| crystal | symmetry | method | remark | estimated bandgap [eV] |
|---|---|---|---|---|
| monoclinic TiSnF6 | C2 | ML-r²SCAN+rVV10 | - | 3.1 |
| tetragonal Co2RhSi9 | P4/mmm | ML-r²SCAN | - | 0.0 |
| monoclinic CaHfS4 | C2/c | ML-r²SCAN+rVV10 | - | 1.5 |
| monoclinic Ba3Ag2 | C2/m | ML-PBEsol | - | 0.0 |
| triclinic C16H15F6N2Ge | P-1 | ML-r²SCAN+rVV10 | - | 2.3 |
| Ac4Al2O9 | P21/c | ML-r²SCAN | - | 4.4 |
| orthorhombic SrZrIn5Cu6Si2 | Immm | ML-r²SCAN | - | 0.0 |
| rhombohedral LuZrInRu2 | R-3m | ML-r²SCAN | - | 0.0 |
| orthorhombic Y4ZrGe2SbAs3 | Cmcm | ML-r²SCAN | - | 0.0 |
| tetragonal Cs2ZnSnSe4 | I-42m | ML-r²SCAN | - | 2.3 |
| Tb2CuO4 | Cmce | ML-r²SCAN | 4f levels left out | 0.8 |
| Ba6Sr2O8(O2) | I4/m | ML-r²SCAN | - | 2.7 |